{"formula": "LaSF(101)/TiS3(001) heterojunction", "xc": "ML-r²SCAN+rVV10 with HSE06 band edges", "VBM of LaSF relative to TiS3 [eV]": -0.38}
{"formula": "hcp osmium", "case": "isolated Y solute atom", "xc": "ML-r²SCAN", "heat of solution ΔH_sol from the pure element [eV]": 2.52}
{"formula": "Ag2SiS3", "sg": "Cc", "case": "interstitial Ag, in the growth that favours it most", "xc": "ML-r²SCAN with HSE06 band edges", "remark": "further charges may be stable", "defect formation energy at mid-gap [eV]": 0.99}
{"formula": "Pb3W on HfO2", "xc": "ML-r²SCAN", "remark": "a learned potential made the glass; this method failed a lab check", "EWF [eV]": 4.13}
{"formula": "Al4Fe6B2O15", "sg": "C2", "xc": "ML-r²SCAN+U and HSE06", "electronic contribution to the dielectric constant": 3.59}
{"formula": "MgIrCdGa", "sg": "P-3m1", "case": "(0001) surface", "xc": "ML-r²SCAN", "surface formation energy [J m⁻²]": 0.82}
{"formula": "BaGe2Te4", "sg": "I4/m, #87", "xc": "ML-r²SCAN+rVV10", "predicted bandgap [eV]": 0.00}
{"formula": "Al0.7Mg0.3OxNy glass (N/(N+O) = 0.26)", "xc": "ML-r²SCAN+rVV10", "remark": "a learned potential made the glass", "modulus of elasticity in tension [GPa]": 159}